Learned estimates of DFT results for materials that may not exist (not first-principles results).

| Crystal | Symmetry | System | Theory | Remark | Result |
|---|---|---|---|---|---|
| Zr2N2Te | Pnma | - | ML-r²SCAN+rVV10 | - | bulk modulus K 106 GPa |
| Ag₂GeTe₃ | Imm2, #44 | (101) surface | ML-r2SCAN | - | surface energy γ 0.24 J m-2 |
| ordered Mg₀.₄Zn₀.₆Se₀.₂S₀.₈ | I4̄m2, #119 | Zn-site Li | ML-r²SCAN with HSE06 band edges | further charges may be stable | (0/1−) CTL above the VBM 0.73 eV |
| carborundum (SiC) | F4̄3m, #216 | Zn in an interstitial position | an ML model of the study of a defect (r²SCAN, against HSE06's band edges) | further charges may be stable | energy of formation of the defect with the Fermi energy at the gap centre, in the growth limit that favours it 5.31 eV |
| CaCl2 | R3c | - | ML-r²SCAN and r²SCAN+rVV10 | - | static k value 5.84 |
| non-crystalline Mo₆₇Co₂₁Ni₁₂ (at.%) | - | - | ML-r2SCAN | a learned potential made the glass; the modulus is about 15% above a fully relaxed glass's | Young's modulus 168 GPa |
| SrTiO₃(100)/Si(111) heterostructure, coincidence cell 2 | - | - | ML-r²SCAN+rVV10 with HSE06 band edges | - | VBM of SrTiO₃ relative to Si -2.49 eV |
| Li₃NbO₄(110) deposited on Fe₂O₃(011̄2) | - | - | ML-r²SCAN+rVV10 | this method failed a lab check | work of interfacial separation 1.31 J m-2 |
| iridium (Ir) | Fm3̄m, #225 | Ge at infinite dilution | ML-r2SCAN | - | impurity solution energy relative to its pure element 0.46 eV |
| ordered Cs₁.₅K₀.₅HfO₃ | P2₁/m, #11 | (102) surface, from the bulk band edges | ML-r2SCAN | - | ionization energy 3.77 eV |
| Ge₁₂Si₉Te₄₀S₃₉ glass (at.%) | - | - | ML-HSE06 | a learned potential made the glass | predicted electronic gap not counting tail states 1.83 eV |
| LiMg₂Sn | P6₃/mmc, #194 | (101̄0) surface | ML-PBEsol | - | vacuum work function 3.27 eV |
| AlGaAs₂ covered by Hf₂Y₂O₇ | - | - | ML-r²SCAN with hybrid band edges | a learned potential made the glass; this method failed a lab check | conduction band offset (Hf₂Y₂O₇ relative to AlGaAs₂) 1.33 eV |
| Sc5In3 | P63/mcm | neutral In vacancy, In-rich | ML-r²SCAN+rVV10 | - | formation energy 2.39 eV |
| W₅Si₃/diamond(111) Schottky contact | - | - | ML-r²SCAN with HSE06 band edges | this method failed a lab check | n-type barrier height 4.36 eV |
| GaAs/Al₀.₃₇₅Ga₀.₆₂₅As₀.₇₅Sb₀.₂₅ heterojunction on InP(001) | - | - | ML-HSE06+SOC | this method failed a lab check | VBM of GaAs relative to Al₀.₃₇₅Ga₀.₆₂₅As₀.₇₅Sb₀.₂₅ 0.06 eV |